At the ML-r2SCAN+rVV10 with HSE06 band edges level, CuPd (110) bonded to YTaO₄ (1̄11) (M′-fergusonite type) shows a φ_Bn of 2.15 eV.